Estimates, from a fitted model

compound | ML-estimated band gap [eV]
Ge2As0.1Sb1.9Te2Se3, 0.76
SrMoPbO4, 1.19
LiGeTi3S7Pd, 0.65
Cs2CN2, 3.92
Cl2Fe1.8Mg0.2O4Sr3, 2.20
InP0.95V0.05F6, 4.49
Na0.8Rb0.2SbTe2 (space group Fm-3m), 0.60
Cs3Sb0.27Bi1.73Cl9, 3.01
CsC0.25Eu0.75Br3, 2.47
PdBaO2, 1.69
PrZnAsS, 1.29
CuAu0.01F1.99, 3.77
Mg0.22Mn0.78GeN2 (space group Pna2_1), 2.75
Tl0.8In0.52Sn0.48Se2 (space group I4/mcm), 1.32
Ba0.7Sr0.3PtO3 (space group Pm-3m), 1.64
LiBiSO, 1.39
CsSb(SeO4)2, 4.03
Rb2In2Te6, 1.27
Hg2SiO4, 3.30
Zn0.8S0.85Ga0.2P0.15, 2.81
Zn0.3Hg0.7Se, 0.47
Eu4Ti(SeO)4, 0.85
KCdSb, 0.33
Ba2Ti0.06V1.94S3O15, 2.31
Eu5Lu2O10, 4.02
Dy0.75Y0.25FeO3, 1.99
Zn2MoSe0.98S0.02O7, 4.30
K2Sm2Zr2Sn3O14, 4.29
TlNiBSe3, 1.08
AsO3SeTl3 (space group Pmn2_1), 2.00
Mo0.038Sn0.962O2 (space group P4_2/mnm), 3.69
Ba9Si3HgBi2S19, 2.38